These calculated values have been blurred a little, so none is exact

zinc-blende GaAs in F-43m, S_As-Te_As complex; approximate HSE06; reaction energy gain for S_As(+1) + Te_As(+1) → S_As–Te_As(+2): -0.21 eV
wurtzite GaN, 1NN complex of the Si_Ga substitutional defect with a single As atom replacing N; approximate HSE06; binding energy for E_F pinned at the valence band's top: -0.43 eV
monoclinic HfO2, Y on the Hf site beside Ta in place of one Hf atom; approximate HSE06; binding energy of the +1 complex: 0.04 eV
4H-SiC in P63mc, F on C's site next to Ge on Si's site; approximate HSE06; binding energy evaluated at the valence band's top: 0.3 eV
θ-Al2O3, nearest-neighbor pair of a H_i interstitial and a vacancy on the Al site; approximate HSE06; binding energy (positive if they attract) (between neutral defects): 5.68 eV
HfZrO4 in Pc, first-neighbour pair formed by N at a site normally held by O and Al occupying one Hf site, an ordered alloy; approximate HSE06; binding energy for Al_Hf(-1) + N_O(-1) → Al_Hf–N_O(-2): -0.39 eV
c-Si, Zn_Si substitution beside Ga on the Si site; approximate HSE06; binding energy for E_F pinned at the valence band's top: 1.43 eV
rock-salt MgO, first-neighbour pair formed by substitutional Na on the Mg site and the Ti_Mg substitutional defect; approximate HSE06; binding energy for all-neutral constituents: 4.82 eV